Machine-learning estimates for possibly hypothetical materials:

## tetragonal Ge1 Na2 O4 Sr1 [#82]
ML-r2SCAN results
density: 3.8 g/cm³

## Mg5IrZn4 [P4/mmm]
ML-r2SCAN results
plasmonic quality −ε1/ε2 at 633 nm: 1.5

## cubic CaF2 (111) on top of cubic C (100)
ML-r2SCAN+rVV10 results
interface dipole: -0.8 eV

## hexagonal Ni6 Sb4 Sr1 [#187]
ML-r2SCAN results
bulk over shear modulus: 2.9

## orthorhombic Al3 Hf2 Ir2 Mg1 Ni1 [#38]
ML-r2SCAN results
permittivity at 633 nm (ε1): 1

## monoclinic C1 Ga1 O4 Sb2 [#12], (0 0 1) slab, from the bulk band edges
ML-HSE06 results
electron affinity: 3.6 eV

## monoclinic Cl6 In1 K2 Na1 [#13]
ML-r2SCAN with spin–orbit coupling results
valence spin splitting: 0.0 meV

## monoclinic In1 La4 Si1 [#11]
ML-r2SCAN results
density: 6.0 g/cm³

## hexagonal Mn1 S2 [#194]
ML-r2SCAN+rVV10 results
vibrational free energy (50 K): 47 meV/atom

## YLiSnSe3 [Cmcm]
ML-r2SCAN shifted to the HSE06 gap results
birefringence at long wavelengths: 0.13

## 4H-CdBr2
ML-r2SCAN with spin–orbit coupling results
r2SCAN gap with the coupling: 3.4 eV

## orthorhombic Nb1 O4 Sb1 [#52]
ML-HSE06+D3 results
estimated least direct gap: 3.9 eV